{"formula": "Co2Si on a Si(111) substrate, with Ga segregation", "xc": "ML-r²SCAN with HSE06 band edges", "remark": "this method failed a lab check", "ΦBn [eV]": 0.57}
{"formula": "Mo(110) on LiYF4(101)", "xc": "ML-r²SCAN+rVV10 with HSE06 band edges", "ΦBn [eV]": 3.72}
{"formula": "Ti2RhIrAs2", "sg": "Pm", "xc": "ML-r2SCAN", "shear modulus [GPa]": 72}
{"formula": "film of cubic ScN(100) on SiO2(101) (I-42d), coincidence cell 3", "xc": "ML-r²SCAN+rVV10", "remark": "this method failed a lab check", "ideal work of separation (W_sep) [J m⁻²]": 1.94}